Estimated by a model fitted to DFT

{"compound": "germanium", "system": "nearest-neighbor pair of a lithium interstitial and oxygen in place of one germanium atom", "method": "ML-HSE06", "remark": "shallow levels aren't counted", "ε(+1/0) − E_V [eV]": 0.41}
{"compound": "α-quartz SiO2", "system": "Ba on the Si site next to a H_i interstitial", "method": "ML-estimated HSE06", "remark": "shallow levels aren't counted", "E(0/-1) − E_VBM [eV]": 2.31}
{"compound": "HfZrO4", "space_group": "Pc", "system": "1NN complex of a single Ga atom replacing Zr with the Fe_i defect, an ordered alloy", "method": "ML-estimated HSE06", "remark": "shallow levels aren't counted", "transition level for 0/-1 relative to the VBM [eV]": 3.92}
{"compound": "β-Si3N4", "system": "nearest-neighbour pair of the O_N substitutional defect and substitutional La on the Si site", "method": "ML-HSE06", "remark": "shallow levels aren't counted", "-2/-4 thermodynamic level (from VBM) [eV]": 5.66}
{"compound": "diamond", "system": "interstitial Mn as a nearest neighbour of Al substituting for C", "method": "ML-estimated HSE06", "remark": "shallow levels aren't counted", "transition level above valence band (+1/0) [eV]": 3.06}
{"compound": "bixbyite In2O3", "system": "Cd on In's site next to interstitial H", "method": "estimated HSE06", "remark": "shallow levels aren't counted", "(+1/0) level measured from the valence band maximum [eV]": 0.38}
{"compound": "alpha-Al2O3", "space_group": "R-3c", "system": "Be_Al-In_Al pair", "method": "estimated HSE06", "remark": "shallow levels aren't counted", "transition level above valence band (+1/0) [eV]": 0.88}
{"compound": "hafnon (HfSiO4)", "system": "first-neighbour pair formed by the Al-on-Hf substitution and the W-on-Hf substitution", "method": "ML-HSE06", "remark": "shallow levels aren't counted", "transition level above valence band (-2/-3) [eV]": 6.53}